| formula | symmetry | case | functional | remark | result |
|---|---|---|---|---|---|
| amorphous Ge41Nb36Ti23 oxide | - | - | ML-r2SCAN with HSE06's shift | a learned potential made the glass; this method failed a lab check | predicted Tauc optical gap 4.44 eV |
| ZnS/InAs0.625P0.375 on CdS(110) | - | - | ML-HSE06+SOC | this method failed a lab check | valence-band offset (ZnS minus InAs₀.₆₂₅P₀.₃₇₅) -1.09 eV |
| rhombohedral Sb₈TeSe₁₀S(2-1-13) | R3 | from the bulk band edges | ML-HSE06 | - | ionization potential (IP) 5.46 eV |
| CsLiZrF6 | P312 | - | ML-r2SCAN | - | CBM effective mass 7.7 m_e |
| As₂SO₆(001) contacted by Mo(110) | - | - | ML-r2SCAN+rVV10 with HSE06 band edges | this method failed a lab check | n-type barrier height 2.92 eV |
| rhombohedral Au₄GaCa₂Y | R-3m | - | ML-r2SCAN | - | bulk modulus 72 GPa |
| amorphous S₅₃Te₄₀Si₇ | - | - | ML-r2SCAN with HSE06's shift | a learned potential made the glass; this method failed a lab check | predicted Tauc optical gap 0.82 eV |
| tetragonal HoGe₄Mg₅(211) | P4/mmm | - | ML-r2SCAN | - | specific surface energy 0.66 J m-2 |
| tetragonal HfBa₂O₄ | I4/mmm | Cl-on-O substitution (Cl_{O}) | ML-HSE06 | further charges may be stable | (+1/0) donor level above the valence band 4.91 eV |
| TeO2(NO3)2 | P21/c | - | ML-r2SCAN and r2SCAN+rVV10 | - | static dielectric constant ε_0 7.3 |
| amorphous BaO-GeO₂ (molar ratio 78:22) | - | - | ML-r2SCAN+rVV10 | a learned potential made the glass | modulus of elasticity in tension 41.7 GPa |
| La4B3C4 | P2/m | - | ML-r2SCAN | - | bulk modulus 88 GPa |
| orthorhombic In₃YO₃ | Cmc2₁ | - | ML-r2SCAN+rVV10 | - | free-carrier plasma frequency 3.20 eV |
| YGa3Sb3As | Pmn21 | (111) surface | ML-r2SCAN | - | specific surface energy 0.59 J m-2 |
| K16Ti2ZnAs10 | Pm | - | ML-r2SCAN | - | bulk modulus 19.8 GPa |
| tetragonal HfCs₄Se₂S₂ | I-42m | Se-on-Cs antisite (Se_{Cs}), in the growth regime where the defect forms most readily | ML-r2SCAN+rVV10 with HSE06 band edges | further charges may be stable | formation energy ΔE_f with the Fermi level at the center of the bandgap 1.29 eV |
| cubic AuPt₂AgNb₂ | F-43m | - | ML-r2SCAN | - | ΔE_f -0.32 eV/atom |
| monoclinic Sn₄O₇ | P2/m | temperature: 300 | ML-r2SCAN | - | mean κ_lat at 300 K with no phonon–isotope scattering (r2SCAN phonon BTE) 12.9 W/m·K |
| ZrSiS/1L-HfSe₂ contact | - | - | ML-r2SCAN+rVV10 with HSE06 band edges | this method failed a lab check | n-type barrier height 0.28 eV |
| cubic ZnS(110) on top of HfGeTe₄(010) | - | - | ML-r2SCAN+rVV10 | this method failed a lab check | interfacial work of separation 0.22 J m-2 |
| Sr₂Nb₂O₇(010) contacted by PdSi(011) | - | - | ML-r2SCAN+rVV10 with HSE06 band edges | this method failed a lab check | n-type barrier height -0.02 eV |
| rhombohedral Ni₁₁Ba₄Te₆O₃₈ | R-3m | - | ML-r2SCAN+U | without LO-TO splitting | highest-frequency Γ mode without LO–TO splitting 755 1/cm |
| orthorhombic MoO₂H | Pmn2₁ | - | ML-r2SCAN+U+rVV10 | - | ΔE_f -1.64 eV/atom |
| Be6Sb3AsP8 | Cm | - | ML-r2SCAN+rVV10 | - | shear modulus G 62 GPa |